Machine-learning estimates, not calculations

[ML-estimated HSE06] monoclinic HfO2, complex of In on the Hf site and La at a Hf site: E_B (neutral) = 1.25 eV